Surrogate-model predictions

| Crystal | Method | Work of interfacial separation [J/m²] |
|---|---|---|
| Pd₄Se(110)/CuAu(101) | surrogate r2SCAN+rVV10 | 2.9 |